Estimated by a model fitted to DFT

bixbyite In2O3 (Ia-3), S on O's site next to interstitial vanadium (V, which isn't a vacancy) by surrogate HSE => pair binding energy (positive means attraction) for S_O^{0} + vanadium_i^{+1} -> (S_O–vanadium_i)^{+1} 0.22 eV
4H-SiC, Cd on C's site next to a vacancy of C by ML-estimated HSE06 => binding energy with pair and constituents neutral 4.01 eV
MgO (Fm-3m), interstitial H atom in the first coordination shell of Sn occupying one Mg site by surrogate HSE06 => binding energy in the neutral charge state 1.83 eV
beta-Ga2O3 (C2/m), Ge at a site normally held by Ga in the first coordination shell of Nb on the Ga sublattice by estimated HSE06 => fixed-charge binding energy for Ge_Ga(+1) + Nb_Ga(+1) → Ge_Ga–Nb_Ga(+2) -0.31 eV
sapphire (Al2O3), empty O lattice site with the Ta_Al substitutional defect as its nearest neighbour by estimated HSE06 => stabilization energy of the pair in Ta_Al(+2) + v_O(+2) → Ta_Al–v_O(+4) -1.68 eV
wurtzite ZnO (P63mc), nearest-neighbour pair of substitutional Fe on the Zn site and interstitial Ni by ML-estimated HSE06 => charge-neutral pair binding energy 0.37 eV
ceria (CeO2) (Fm-3m), P-on-Ce substitution and the In-on-Ce substitution side by side by ML-estimated HSE06 => neutral complex dissociation energy 3.08 eV
zinc-blende GaAs, N_As substitutional defect directly beside Ta substituting for Ga by ML-predicted HSE06 => charge-neutral pair binding energy 0.5 eV
diamond-cubic Ge (Fd-3m), substitutional Te on the Ge site with the Li interstitial as its nearest neighbour by ML-estimated HSE06 => binding energy (positive if they attract) (Te_Ge(+2) + Li_i(+1) + 2 e⁻ → Te_Ge–Li_i(+1)) 0.06 eV
crystalline InGaZnO4, with Ga and Zn ordered in rows, Y_Ga-Zr_Ga pair by ML-HSE06 => Fermi-level-dependent binding energy at the conduction band's bottom 0.15 eV
monoclinic HfO2, P_O-Ta_Hf pair by estimated HSE06 => binding energy (positive if they attract) (P_O(-1) + Ta_Hf(+1) → P_O–Ta_Hf(0)) 0.72 eV
zinc-blende ZnS (F-43m), substitutional chlorine on the sulfur sublattice next to nickel in place of one zinc atom by estimated HSE06 => binding energy (attraction positive) for Cl_S(+1) + Ni_Zn(-2) → Cl_S–Ni_Zn(-1) 1.38 eV